These notes report only estimates from a machine-learned model of what the named methods would give, not calculations or measurements. Some random noise has been added.

The estimated HSE06 prediction for the binding energy of the V_Si defect in the first coordination shell of a single Cr atom replacing Si in SiGe (F-43m) (remark: all defects neutral) is 0.4 eV.
Modelling the complex formed when an extra Ni atom between lattice sites joins the Se4V complex in germanium (remark: all defects neutral) with estimated HSE06, one finds that the interstitial trapping energy is 1.4 eV.
For the C_i defect bound to the BeV cluster in Si, estimated HSE06 gives the interstitial binding energy (relative to the existing neutral cluster and a distant neutral interstitial, positive if bound) as 5.64 eV.
For a monovacancy with two Si and one In substituted in its first shell in Ge (Fd-3m), the total association energy (energy released when the vacancy and all dopants come together, all species neutral) expected from estimated HSE06 is 1.3 eV.
The short answer is that the estimated HSE06 interstitial trapping energy for the Cr_i defect added to the As3V complex in Si (Fd-3m) (remark: all defects neutral) is about 1.8 eV.
Applied to a pair of adjacent defects in silicon comprising an interstitial Ti atom and B on the Si sublattice (remark: all defects neutral), estimated HSE06 gives the pair binding energy as about 1.7 eV.
Entry for the Au-on-Si substitution immediately neighbouring an interstitial vanadium atom in SiGe, ordered as zinc blende (the real alloy is random): estimated HSE06 neutral-state binding energy = 1.93 eV.
For the binding energy (cost of moving the two defects far apart, all species neutral) for P on a host lattice site with the Sr-on-Ge substitution as its nearest neighbour in Ge, the estimated HSE06 value is 1.71 eV.
The estimated HSE06 functional places the stepwise interstitial binding energy for an interstitial Fe atom bound to a dopant-vacancy complex of composition Te3V in silicon (remark: all defects neutral) at 1.33 eV.
Q: What is the estimated HSE06 neutral-pair binding energy (positive when the pair is more stable than its separate neutral parts) for Ge containing the Zr_Ge substitutional defect and N on a host lattice site as nearest neighbours? A: 2.60 eV.
Density functional theory with estimated HSE06 puts the pair dissociation energy (energy needed to split the neutral pair into isolated neutral defects) for the first-neighbour pair formed by the As-on-Si substitution and Au occupying one Ge site in SiGe at 1.12 eV.
The predicted binding energy (cost of moving the two defects far apart, all species neutral) for the Pt_Ge substitutional defect and an extra Nb atom between lattice sites in adjacent positions in the SiGe, ordered as zinc blende (the real alloy is random) lattice, using estimated HSE06, is 1.9 eV.
Method: estimated HSE06; property: binding energy of the added interstitial; structure: the complex formed when an interstitial Ni atom joins a cluster of four C substituted next to a vacancy in Si (remark: all defects neutral); value: about 1.2 eV.
The neutral-pair binding energy (positive when the pair is more stable than its separate neutral parts) that estimated HSE06 assigns to interstitial Zr adjacent to the Nb interstitial in germanium is 1.5 eV.
The entry for C occupying one Si site and the Re-on-Si substitution on neighbouring sites in Si (Fd-3m) records the estimated HSE06 neutral-pair binding energy as 0.97 eV.
Within the estimated HSE06 approximation, the total neutral-cluster binding energy for the vacancy-dopant cluster BeSn3V in Ge takes the value 2.4 eV.
Q: What is the estimated HSE06 pairwise binding energy for the Ta interstitial and N on the Si sublattice in adjacent positions in the Si (Fd-3m) lattice (remark: all defects neutral)? A: 2.1 eV.
Within the estimated HSE06 approximation, the neutral binding energy (referenced to the two isolated neutral defects, positive if pairing is favoured) for a complex of the Cu_i defect and F occupying one Si site at nearest-neighbour separation in SiGe, ordered as zinc blende (the real alloy is random) takes the value 2.5 eV.
